Surrogate-model predictions

ML-estimated r2SCAN+rVV10 predicts that P4/nmm TaMoN(001) on P4/nmm BaHBr(001) (remark: this method failed a lab check: work of separation) has a work of separation (WoS) of 0.71 J/m^2.
ML-estimated r2SCAN+rVV10 predicts that a LaPt2 (111)/TiSi2 (001) (Fddd) junction has a work of separation (WoS) of 3.05 J/m^2.
ML-estimated r2SCAN+rVV10 predicts that I41/amd YSi2(001) on Fm-3m Co(100) has a work of separation (WoS) of 3.84 J/m^2.
ML-estimated r2SCAN+rVV10 predicts that a FeNi (101)/Rb2Te (110) junction (remark: this method failed a lab check: work of separation) has a work of separation (WoS) of 0.8 J/m^2.
ML-estimated r2SCAN+rVV10 gives a Ti8C5 (01-12)/Fe (100) junction a work of separation (WoS) of 3.45 J/m^2.
ML-estimated r2SCAN+rVV10 gives an orthorhombic SrZrO3 (010)/BaWO4 (001) junction a work of separation (WoS) of 1.42 J/m^2.
ML-estimated r2SCAN+rVV10 predicts that a Pb (110)/LaBO3 (101) junction (remark: this method failed a lab check: work of separation) has a work of separation (WoS) of 0.47 J/m^2.
ML-estimated r2SCAN+rVV10 predicts that a NiSi (001)/HfO2 (001) (Pbca) junction (remark: this method failed a lab check: work of separation) has a work of separation (WoS) of 1.87 J/m^2.
ML-estimated r2SCAN+rVV10 predicts that Pm-3m TmIn3(111) on 4H SiC(0001)A (remark: this method failed a lab check: work of separation) has a work of separation (WoS) of 3.58 J/m^2.
ML-estimated r2SCAN+rVV10 predicts that a VRh3 (100)/Ta4AlC3 (0001) junction has a work of separation (WoS) of 5.84 J/m^2.
ML-estimated r2SCAN+rVV10 gives a TmIn3 (100)/YH2 (111) junction a work of separation (WoS) of 1.61 J/m^2.
ML-estimated r2SCAN+rVV10 gives a tetragonal GeO2 (110)/RbAu (110) junction a work of separation (WoS) of 0.74 J/m^2.
ML-estimated r2SCAN+rVV10 gives a TiN (100)/Ti2O (01-11) junction a work of separation (WoS) of 2.39 J/m^2.
ML-estimated r2SCAN+rVV10 gives a Zr2InN (0001)/trigonal Pr2O3 (0001) junction (remark: this method failed a lab check: work of separation) a work of separation (WoS) of 1.95 J/m^2.
ML-estimated r2SCAN+rVV10 gives a LaSb (100)/LaCuO3 (10-14) junction a work of separation (WoS) of 2.1 J/m^2.
ML-estimated r2SCAN+rVV10 predicts that a Nb3B4 (001)/CdTe (100) junction (remark: this method failed a lab check: work of separation) has a work of separation (WoS) of 2.09 J/m^2.